Within ML-r²SCAN+rVV10, CuGaS2 in I4/mcm (at 300 K) is found to have a lattice thermal conductivity without isotope scattering of 6.4 W/m·K. Within ML-r²SCAN+U+rVV10, CsHgVCl6 in C2 (at 300 K) is found to have a lattice thermal conductivity without isotope scattering of 0.49 W/m·K. Within ML-r2SCAN meta-GGA, Li2Be2BRuO7 in Pc (temperature: 300) is found to have an average lattice thermal conductivity κL at 300 K without isotope scattering (Boltzmann transport equation, r2SCAN) of 17.8 W/m·K. ordered Ba0.8Ca0.2Te in Immm (at 300 K) was studied in ML-r²SCAN+rVV10, where its lattice thermal conductivity without isotope scattering equals 4.2 W/m·K.